Surrogate-model predictions

With estimated r2SCAN+rVV10, we obtain for a tetragonal TlAlF4 (001)/cubic ScF3 (100) junction a work of separation of 0.23 J/m².
Calculations on a tetragonal KrF2 (112)/cubic GeTe (100) junction with estimated r2SCAN+rVV10 yield a work of separation of 1.7 J/m².
Calculations on P63/mmc NiAs(10-11) on P63/mmc Mg(0001) with estimated r2SCAN+rVV10 yield a work of separation of 1.98 J/m².
With estimated r2SCAN+rVV10, we obtain for a cubic Pt (100)/tetragonal CuInTe2 (103) junction (remark: this method failed a lab check: work of separation) a work of separation of 2.64 J/m².
Calculations on CuZn(110) on ZrO2(210) (polar orthorhombic hafnia structure) with estimated r2SCAN+rVV10 (remark: this method failed a lab check: a work of adhesion's change between two substrates) yield a work of separation of 0.99 J/m².
With estimated r2SCAN+rVV10, we obtain for a tetragonal ZrH2 (112)/cubic TiRe (100) junction a work of separation of 3.81 J/m².
With estimated r2SCAN+rVV10, we obtain for a cubic ZnSe (110)/hexagonal LiO (10-12) junction a work of separation of 0.7 J/m².
Calculations on an orthorhombic CrB (021)/tetragonal KN3 (112) junction with estimated r2SCAN+rVV10 (remark: this method failed a lab check: work of separation) yield a work of separation of 0.51 J/m².
Calculations on a tetragonal In (101)/rhombohedral ScCl3 (0001) junction with estimated r2SCAN+rVV10 (remark: this method failed a lab check: work of separation) yield a work of separation of 0.25 J/m².
With estimated r2SCAN+rVV10, we obtain for a cubic Al (111)/orthorhombic PbO (100) junction (remark: this method failed a lab check: work of separation) a work of separation of 0.47 J/m².
With estimated r2SCAN+rVV10, we obtain for a cubic HoRh (111)/trigonal Tm2O2S (0001) junction (remark: this method failed a lab check: work of separation) a work of separation of 1.83 J/m².
Calculations on P-3m1 Co2AlSi2(11-20) on Fm-3m Ag(100) with estimated r2SCAN+rVV10 yield a work of separation of 2.26 J/m².
Calculations on Pt (111)/Ta-terminated Ta2AlC (0001) with estimated r2SCAN+rVV10 (remark: this method has passed no lab check, and failed one on pairs that react) yield a work of separation of 6.01 J/m².
Calculations on a cubic HoTe (100)/cubic Rb2PtCl6 (100) junction with estimated r2SCAN+rVV10 (remark: this method failed a lab check: work of separation) yield a work of separation of 0.46 J/m².
Calculations on a cubic ScAl3 (110)/cubic Ca (110) junction with estimated r2SCAN+rVV10 yield a work of separation of 1.75 J/m².
Calculations on a cubic ScPt3 (111)/cubic CuAu3 (111) junction with estimated r2SCAN+rVV10 yield a work of separation of 3.45 J/m².
Calculations on a tetragonal BaNb4O6 (001)/cubic Cu15Si4 (100) junction with estimated r2SCAN+rVV10 yield a work of separation of 1.37 J/m².
Calculations on a cubic RhSi (111)/rhombohedral AgScO2 (0001) junction with estimated r2SCAN+rVV10 (remark: this method failed a lab check: work of separation) yield a work of separation of 2.71 J/m².
Calculations on a tetragonal Pt3Ge (112)/cubic KZnF3 (110) junction with estimated r2SCAN+rVV10 (remark: this method failed a lab check: work of separation) yield a work of separation of 0.59 J/m².
With estimated r2SCAN+rVV10, we obtain for a tetragonal HfO2 (100)/cubic ScNiSb (110) junction a work of separation of 1.56 J/m².
Calculations on a rhombohedral RbLuO2 (10-14)/hexagonal CuI (11-20) junction with estimated r2SCAN+rVV10 yield a work of separation of 0.57 J/m².
With estimated r2SCAN+rVV10, we obtain for a cubic HfMo2 (100)/trigonal SrMg2As2 (0001) junction (remark: this method failed a lab check: work of separation) a work of separation of 2.38 J/m².
Calculations on a cubic AuZn (100)/tetragonal CuGaSe2 (110) junction with estimated r2SCAN+rVV10 (remark: this method failed a lab check: work of separation) yield a work of separation of 1.23 J/m².
With estimated r2SCAN+rVV10, we obtain for an orthorhombic MgSiN2 (010)/rhombohedral InBO3 (10-11) junction a work of separation of 1.76 J/m².
Calculations on a cubic Pd (111)/cubic LaAlO3 (110) junction with estimated r2SCAN+rVV10 (remark: this method failed a lab check: work of separation) yield a work of separation of 1.49 J/m².
With estimated r2SCAN+rVV10, we obtain for La (111)/W-terminated W2B (001) (remark: this method has passed no lab check, and failed one on pairs that react) a work of separation of 3.19 J/m².
With estimated r2SCAN+rVV10, we obtain for a hexagonal Pt2Si3 (0001)/cubic VH2 (111) junction a work of separation of 2.07 J/m².
With estimated r2SCAN+rVV10, we obtain for a hexagonal Nb3S4 (10-10)/cubic PrHg (110) junction a work of separation of 1.69 J/m².
Calculations on an orthorhombic Pb3O4 (110)/cubic InP (110) junction with estimated r2SCAN+rVV10 yield a work of separation of 0.57 J/m².
With estimated r2SCAN+rVV10, we obtain for a cubic Mo3Ge (100)/trigonal MgI2 (0001) junction (remark: this method failed a lab check: work of separation) a work of separation of 0.55 J/m².
Calculations on a tetragonal TaO2 (100)/rhombohedral Al2O3 (0001) junction with estimated r2SCAN+rVV10 (remark: this method failed a lab check: work of separation) yield a work of separation of 0.87 J/m².
Calculations on a cubic Fe (100)/cubic YPtSb (110) junction with estimated r2SCAN+rVV10 (remark: this method failed a lab check: work of separation) yield a work of separation of 2.4 J/m².